{"formula": "Pd₈GeAs₂", "sg": "C2/m, monoclinic", "xc": "ML-DFT-r2SCAN", "plasma frequency [eV]": 4.04}
{"formula": "UPd₂Ga", "sg": "Pnma, orthorhombic", "xc": "ML-DFT-r2SCAN", "plasma frequency [eV]": 2.01}
{"formula": "Hf3In4Ir2W2", "sg": "Pbam", "xc": "ML-DFT-r2SCAN", "plasma frequency [eV]": 2.70}
{"formula": "Zr₂TaMo", "sg": "P4mm, tetragonal", "xc": "ML-DFT-r2SCAN", "plasma frequency [eV]": 4.81}
{"formula": "Zr₂CSb", "sg": "P6₃/mmc, hexagonal", "xc": "ML-DFT-r2SCAN", "plasma frequency [eV]": 5.08}
{"formula": "Na₂Cr₃Te₂Se₄", "sg": "P6₃/mmc, hexagonal", "xc": "ML-DFT-r2SCAN", "plasma frequency [eV]": 1.32}
{"formula": "Mg2FePt9", "sg": "P4/mmm", "xc": "ML-DFT-r2SCAN", "plasma frequency [eV]": 4.67}
{"formula": "CeIn₂Ge₂Pd", "sg": "P2₁, monoclinic", "xc": "ML-DFT-r2SCAN", "plasma frequency [eV]": 2.33}
{"formula": "Au₂AlSi", "sg": "P2₁/m, monoclinic", "xc": "ML-DFT-r2SCAN", "plasma frequency [eV]": 5.62}
{"formula": "ZrSc₅NbSiTe₉", "sg": "Cmcm, orthorhombic", "xc": "ML-DFT-r2SCAN", "plasma frequency [eV]": 1.19}
{"formula": "CaSc₄Te₆", "sg": "Cmcm, orthorhombic", "xc": "ML-DFT-r2SCAN", "plasma frequency [eV]": 2.07}
{"formula": "BiSi₄Te₃", "sg": "I4/mmm, tetragonal", "xc": "ML-r2SCAN+rVV10", "plasma frequency [eV]": 5.29}
{"formula": "HfTaTi2Mn2B6", "sg": "Cmcm", "xc": "ML-DFT-r2SCAN", "plasma frequency [eV]": 2.68}
{"formula": "Sc₃SiB₆", "sg": "Cmm2, orthorhombic", "xc": "ML-DFT-r2SCAN", "plasma frequency [eV]": 3.56}
{"formula": "Mg2Ag6Ga", "sg": "P42/mnm", "xc": "ML-DFT-r2SCAN", "plasma frequency [eV]": 6.45}
{"formula": "Sc₁₇Al₄₇AgAs₂Pt", "sg": "P3m1, trigonal", "xc": "ML-DFT-r2SCAN", "plasma frequency [eV]": 2.51}